Surrogate-model predictions

Task: estimate the ML-HSE06 result for Ge on Zn's site next to interstitial Mn in wurtzite ZnO (P63mc) (remark: shallow levels aren't counted).
Answer: (3+/2+) CTL above the VBM 1 eV

Q: What does ML-estimated HSE06 give for a boron atom occupying a hafnium lattice site paired with a strontium atom occupying a hafnium lattice site in ferroelectric orthorhombic HfO₂ (remark: shallow levels aren't counted)?
A: The (−/3−) CTL above the VBM is 1.92 eV.

Task: estimate the ML-HSE06 result for a sulfur atom occupying an oxygen lattice site paired with the hydrogen interstitial in α-Al₂O₃ (remark: shallow levels aren't counted).
Answer: (5+/3+) CTL above the VBM 0.17 eV

Task: estimate the ML-predicted HSE06 result for the cobalt interstitial paired with the nickel interstitial in C (#227) (remark: shallow levels aren't counted).
Answer: (2+/+) CTL above the VBM 0.67 eV

Task: estimate the ML-estimated HSE06 result for N on Si's site next to interstitial Cl in 4H-SiC (P63mc) (remark: shallow levels aren't counted).
Answer: (2+/+) CTL above the VBM 0.98 eV

Task: estimate the ML-estimated HSE06 result for an iodine atom occupying a nitrogen lattice site paired with a magnesium atom occupying a boron lattice site in BN (#216).
Answer: pairing energy (energy cost of separating the pair) for neutral defects 5.91 eV

Task: estimate the ML-HSE06 result for vacancy-mediated hafnium diffusion on the yttrium sublattice in rhombohedral FOY (q = -2).
Answer: migration barrier 3.28 eV

Q: What does ML-HSE06 give for an indium atom occupying a gallium lattice site paired with a zinc atom occupying a gallium lattice site in β-Ga₂O₃ (remark: shallow levels aren't counted)?
A: The (0/−) CTL below the CBM is 3.2 eV.